Rough figures, taken from calculations and perturbed at random.

As for diffusion of the In_Zn-V_Zn complex in wurtzite ZnO (1- charge state), the upper limit of the migration energy for three-dimensional diffusion with approximate DFT (r2SCAN) comes out at 1.2 eV.
Evaluating the upper limit of the migration energy for three-dimensional diffusion for vanadium interstitial migration in rutile TiO2 (5+ charge state) (remark: In r2SCAN a form with the displaced host atom further from the guest, or the host further rearranged, lies up to 0.3 eV below the lowest compact form) with approximate DFT (r2SCAN) gives about 1.71 eV.
For diffusion of the Zr_Ti-V_Ti complex in rutile TiO2 (4- charge state), the approximate DFT (r2SCAN) upper limit of the migration energy for three-dimensional diffusion is about 2.90 eV.
System: Ge migration by the vacancy mechanism in AlN (P63mc, wurtzite, on Al's site, paired with a vacancy of Al, charge -2); functional: approximate DFT (r2SCAN); upper limit of the migration energy for three-dimensional diffusion: 2.80 eV.
In the approximate DFT (r2SCAN) description of diffusion of the Ag_Ti-V_Ti complex in hcp Ti, the upper limit of the migration energy for three-dimensional diffusion is about 0.96 eV.
Method: approximate DFT (r2SCAN); property: upper limit of the migration energy for three-dimensional diffusion; structure: Mn migration by the interstitial mechanism in ZrSiO4 (I41/amd, zircon-type, charge 0, unpaired electrons: 3); value: about 2.9 eV.
Using approximate DFT (r2SCAN), we find that the upper limit of the migration energy for three-dimensional diffusion for Mg migration by the interstitial mechanism in SnO2 (P42/mnm, rutile, charge +2) is 2.3 eV.
The approximate DFT (r2SCAN) data give the upper limit of the migration energy for three-dimensional diffusion for K interstitial migration in rutile GeO2 (1+ charge state) as about 1.43 eV.
Turning to Si migration by the interstitial mechanism in MoS2 (P63/mmc, bulk 2H, charge +2), the approximate DFT (r2SCAN) upper limit of the migration energy for three-dimensional diffusion amounts to about 4.1 eV.
The upper limit of the migration energy for three-dimensional diffusion that approximate DFT (r2SCAN) assigns to S interstitial migration in θ-Al2O3 (neutral charge state) is about 2.4 eV.
The approximate DFT (r2SCAN) data give the upper limit of the migration energy for three-dimensional diffusion for Br migration by the interstitial mechanism in AlN (P63mc, wurtzite, charge -1) (remark: r2SCAN's barrier changed by +0.30 eV from the smaller supercell to the larger, so it may not be converged in the cell's size) as about 1.68 eV.
In the case of Mg interstitial migration in β-Ga2O3 (2+ charge state), the upper limit of the migration energy within the (2 0 -1) plane from approximate DFT (r2SCAN) is 1.19 eV.
What does approximate DFT (r2SCAN) give for the upper limit of the migration energy for three-dimensional diffusion of S interstitial migration in rhombohedral LiTaO3 (2- charge state) (remark: In r2SCAN a form with the displaced host atom further from the guest, or the host further rearranged, lies up to 0.3 eV below the lowest compact form; The lowest form's or the saddle's largest moves, in the smaller cell and then in HSE06, add up to over 0.8 Å, so HSE06's value is less sure)? 1.21 eV.
